Predictions of a model fitted to DFT for possibly hypothetical materials (not simulated directly)

With ML-r2SCAN+U, we obtain for La2NiIrS6 (P21/c) an elastic constant (C33) of 137 GPa. Calculations on Ni7Ti6 intermetallic (R-3) with ML-r²SCAN yield an elastic constant (C33) of 269 GPa. With ML-r²SCAN, we obtain for Rh4PbIr6 (I-42m) an elastic constant (C33) of 392 GPa. Calculations on Rb2La2Si3O15 (P21/c) with ML-r²SCAN yield an elastic constant (C33) of 86 GPa. Calculations on Y2SnTe (P63/mmc) with ML-r²SCAN yield an elastic constant (C33) of 98 GPa. With ML-r²SCAN, we obtain for B4Cd4HoMn10Si2 (P4mm) an elastic constant (C33) of 154 GPa. Calculations on Rh3Mn intermetallic (Immm) with ML-r²SCAN yield an elastic constant (C33) of 367 GPa. Calculations on HfK3Li2S9Se4 (P-1) with ML-r2SCAN+rVV10 and r2SCAN yield an elastic constant (C33) of 37 GPa.